Approximate values from a learned model for known or invented materials

an ML model of the study of adsorption in HSE06 (starting from r2SCAN's structures) run on TaScN(1 0 1) (P4/nmm) finished: adsorption energy of O by HSE06 = -3.25 eV
ML-RPBE run on EuCdCu4(0 0 1) (P-4) finished: adsorption energy of N by RPBE = 0.26 eV